# Output of a DFT surrogate for materials that may not exist (not simulated directly)

- H12 I1 K3 N12 (R-3m), T/K = 300: ML-r2SCAN meta-GGA κL (isotopically pure) 1.06 W m⁻¹ K⁻¹
- Ca1 Mg3 S4 (I-42m), T/K = 300: ML-r2SCAN meta-GGA κL (isotopically pure) 9.8 W m⁻¹ K⁻¹